Estimates, from a fitted model

# ML-estimated band gap [eV]; ML-estimated T_m [K]
K3LiAlCl7 | 7.11, 720
CrI2.7F0.3 | 1.01, 820
ZnCd0.5Hg0.5O4C4N4 | 4.11, 660
GaCu0.06Ag0.94S2 | 2.62, 1200
Rb2WSe4 (rubidium tetraselenotungstate) | 1.97, 890
Na2Cu0.75Zn0.25InF7 (Imma) | 3.95, 980
Dy4S4Se3 | 1.57, 1700
Ca0.02Sr1.98VO4 | 0.22, 2100
Al1.26Ga0.74O3 | 6.86, 2000
Pr5Br9F2 (P21/c) | 1.45, 1000
Gd0.98Eu0.02H3O3 | 5.71, 960
KNdTeSe | 2.42, 1600
V2Se3O14 | 2.64, 650
NaNd3O5 | 4.75, 2100
Al2Ir2S2O13 | 2.22, 1200
ordered MgTe0.5Se0.5 | 3.47, 1500
Ba2NbAlO6 | 3.85, 2200
In1.8Ag0.2Se2.85 | 1.29, 1200
CsSbTe1.2S0.8 | 1.12, 810
La4Cd(BiSe5)2 (Pbcm) | 1.05, 1500
As3Cl8 | 4.56, 250
Mg2As1.88P0.12O7 | 5.66, 1400
Sr8.007Ge2.043Bi7.949Se22.56S1.44 | 0.78, 1200
CsYCoS3 | 1.58, 1500
RbSrSb (P-62m) | 1.25, 1300
Al0.7Ga0.3H3 (R-3c) | 4.42, 530
VTeClO4 | 2.07, 790
GaN0.97As0.03 | 2.94, 2200
Na3InN2 | 1.25, 1000
Cs0.4Rb0.6Bi3Se5 | 0.50, 1000
O0.3N0.7H3 | 7.21, 310
Sr2GeO4 (strontium orthogermanate) | 5.08, 2100